Task: estimate the ML-r2SCAN+rVV10 with HSE06 band edges result for R-3 MgTiO3(01-12) on Cmcm Sr3Sn2O7(100).
Answer: valence offset (film less substrate) 0.0 eV